{"compound": "BiRb3Se3", "space_group": "#198", "method": "ML-r²SCAN+rVV10", "remark": "without LO-TO splitting", "top zone-centre optical mode [cm^-1]": 191}
{"compound": "Tl6HgGe3Pt2O12", "space_group": "I-4", "method": "ML-r²SCAN", "remark": "without LO-TO splitting", "top zone-centre optical mode [cm^-1]": 825}
{"compound": "NiO6Se2Sr", "space_group": "#15", "method": "ML-r²SCAN+U", "remark": "without LO-TO splitting", "top zone-centre optical mode [cm^-1]": 861}
{"compound": "ClF4Fr", "space_group": "#140", "method": "ML-r²SCAN", "remark": "without LO-TO splitting", "top zone-centre optical mode [cm^-1]": 613}
{"compound": "BaGeOS2", "space_group": "P212121", "method": "ML-r²SCAN", "remark": "without LO-TO splitting", "top zone-centre optical mode [cm^-1]": 779}
{"compound": "BiCrO6Te", "space_group": "#163", "method": "ML-r²SCAN+U", "remark": "without LO-TO splitting", "top zone-centre optical mode [cm^-1]": 711}
{"compound": "copper molybdate", "space_group": "#14", "method": "ML-r²SCANh", "remark": "without LO-TO splitting", "top zone-centre optical mode [cm^-1]": 985}
{"compound": "B2NiO6Sn", "space_group": "#148", "method": "ML-r²SCAN+U", "remark": "without LO-TO splitting", "top zone-centre optical mode [cm^-1]": 1259}
{"compound": "PSbSr3", "space_group": "#62", "method": "ML-r²SCAN+rVV10", "remark": "without LO-TO splitting", "top zone-centre optical mode [cm^-1]": 273}
{"compound": "BiO6PdSb", "space_group": "#149", "method": "ML-r²SCAN", "remark": "without LO-TO splitting", "top zone-centre optical mode [cm^-1]": 653}
{"compound": "HgCa5Se6", "space_group": "C2/m", "method": "ML-r²SCAN+rVV10", "remark": "without LO-TO splitting", "top zone-centre optical mode [cm^-1]": 232}
{"compound": "BaC8Ge6", "space_group": "#44", "method": "ML-r²SCAN", "remark": "without LO-TO splitting", "top zone-centre optical mode [cm^-1]": 1387}